# Neural-network predictions for possibly hypothetical materials (not calculations)

ML-r²SCAN predicts that Tl$_2$CuSiTeSe [C2/m, No. 12] has a r2SCAN gap without the coupling of 0.39 eV. ML-r²SCAN gives Dy3CuSiS7 [P63] (remark: 4f levels left out) a r2SCAN gap without the coupling of 2.12 eV. ML-r²SCAN predicts that K$_4$SrN$_2$ [I4$_1$/amd, No. 141] has a r2SCAN gap without the coupling of 0.36 eV. ML-r²SCAN predicts that Rb$_3$Te$_2$S [P$\bar{6}$2m, No. 189] has a r2SCAN gap without the coupling of 0.71 eV. ML-r²SCAN gives Sr$_5$Tl$_2$P$_6$ [Pnma, No. 62] a r2SCAN gap without the coupling of 0.58 eV. ML-r²SCAN predicts that CsHfGeSb$_3$O$_{12}$ [R$\bar{3}$c, No. 167] has a r2SCAN gap without the coupling of 3.00 eV. ML-r²SCAN predicts that CaMgPd$_2$Cl$_4$F$_4$ [P4mm, No. 99] has a r2SCAN gap without the coupling of 1.08 eV. ML-r²SCAN predicts that silver titanate (Ag$_2$TiO$_3$) [Pnma, No. 62] has a r2SCAN gap without the coupling of 1.45 eV. ML-r²SCAN predicts that SrZrSe3 [C2/m] has a r2SCAN gap without the coupling of 0.82 eV. ML-r²SCAN gives Bi4SnSe7 [Pmn21] a r2SCAN gap without the coupling of 0.92 eV. ML-r²SCAN gives In(OH)S [P21/m] a r2SCAN gap without the coupling of 1.84 eV. ML-r²SCAN gives Tl4SiS4 [Pm] a r2SCAN gap without the coupling of 2.02 eV. ML-r²SCAN predicts that KPoO2(OH) [P-1] has a r2SCAN gap without the coupling of 3.55 eV. ML-r²SCAN predicts that KTlCdCl$_6$ [P312, No. 149] has a r2SCAN gap without the coupling of 2.87 eV. ML-r²SCAN predicts that magnesium stannide (Mg$_2$Sn) [C2/m, No. 12] has a r2SCAN gap without the coupling of 0.24 eV. ML-r²SCAN predicts that Fr$_3$PtH$_5$ [P4/mbm, No. 127] has a r2SCAN gap without the coupling of 2.54 eV.